Estimated by a model fitted to DFT

compound, functional, remark, W_sep [J/m2]
P-6m2 TaN (10-10) deposited on P21/c MoO2 (010), surrogate r2SCAN+rVV10, -, 1.24
Im-3m V (110) deposited on P63mc BeO (10-10), surrogate r2SCAN+rVV10, this method failed a lab check: work of separation, 1.6
Pm-3m HfRu (110) deposited on Pnma Ir2Si (100), surrogate r2SCAN+rVV10, -, 4.61
I-42d CdSnP2(110) on P21/c As2S3(010), surrogate r2SCAN+rVV10, -, 0.34
Fm-3m LaTe (100) deposited on F-43m CdTe (100), surrogate r2SCAN+rVV10, this method failed a lab check: work of separation, 1
Fm-3m Al (100) deposited on I4/mmm Pa (101), surrogate r2SCAN+rVV10, -, 2.8
P63/mmc BaAgP(10-10) on F-43m InAs(100), surrogate r2SCAN+rVV10, -, 1.13
Sc2Si2O7 (110) with an AgMg (110) overlayer, surrogate r2SCAN+rVV10, this method failed a lab check: a work of adhesion's change between two substrates, 0.94
P-3m1 Ta2C (0001) deposited on R-3 NaBiO3 (0001), surrogate r2SCAN+rVV10, this method failed a lab check: work of separation, 6.01
R-3m RbSmS2 (10-14) deposited on F-43m AlSb (110), surrogate r2SCAN+rVV10, -, 0.54
Cmcm ZrGe2(010) on P63/mmc Zr2N2S(0001), surrogate r2SCAN+rVV10, this method failed a lab check: work of separation, 1.93
VSi-terminated V3Si (001) with a La (001) overlayer, surrogate r2SCAN+rVV10, "this method has passed no lab check, and failed one on pairs that react", 2.89
Fm-3m Rb2PtCl6(111) on Pnma SrH2(100), surrogate r2SCAN+rVV10, -, 0.42
P4/mmm BaNb4O6(100) on Pm-3n Mo3Si(110), surrogate r2SCAN+rVV10, -, 3.48
P-6m2 TaN (10-11) deposited on Pnma BaBr2 (101), surrogate r2SCAN+rVV10, this method failed a lab check: work of separation, 0.9
P63/mmc Ho (10-10) deposited on Fd-3m YIr2 (110), surrogate r2SCAN+rVV10, -, 4.16
Fm-3m MgSe(100) on I-4 Cu2ZnGeTe4(100), surrogate r2SCAN+rVV10, -, 0.2
Pnma Co2Si(101) on C2/m In2Si2O7(010), surrogate r2SCAN+rVV10, this method failed a lab check: work of separation, 2.68
P-6m2 WN (10-10) deposited on F-43m InSb (100), surrogate r2SCAN+rVV10, this method failed a lab check: work of separation, 0.61
P4132 Mo3Al2C (110) deposited on Pm-3m Ni3Si (110), surrogate r2SCAN+rVV10, -, 4.92
Fm-3m BaTe(100) on R-3 ZnTiO3(10-14), surrogate r2SCAN+rVV10, -, 0.66
Fm-3m Al (100) deposited on Fd-3m YPt2 (111), surrogate r2SCAN+rVV10, -, 3.58
P6/mmm NbAu2 (11-20) deposited on P63/mmc ScTe (10-10), surrogate r2SCAN+rVV10, -, 1.36
I4/mcm V5Si3(110) on P6/mmm YB2(11-20), surrogate r2SCAN+rVV10, -, 3.45
I4/mcm Cr5B3 (112) deposited on Im-3m V (100), surrogate r2SCAN+rVV10, -, 5.6
P63/mmc Tc (10-11) deposited on P63/mmc BN (0001), surrogate r2SCAN+rVV10, this method failed a lab check: work of separation, 1.11
Cmcm NbB (010) deposited on P63/mmc Mg (0001), surrogate r2SCAN+rVV10, -, 2.78
F-43m BeSe (110) deposited on P42/nmc HfO2 (001), surrogate r2SCAN+rVV10, -, 1.41
Fm-3m TiC (100) deposited on Pnma Ir2Si (100), surrogate r2SCAN+rVV10, -, 3.56
Pnma Ca2Si(001) on R-3 MgTiO3(10-14), surrogate r2SCAN+rVV10, -, 1.5
Fm-3m YP (100) deposited on P4/nmm NdOCl (001), surrogate r2SCAN+rVV10, this method failed a lab check: work of separation, 0.78
P3112 V6C5 (0001) deposited on Pnma Ru4Si3 (010), surrogate r2SCAN+rVV10, -, 4.77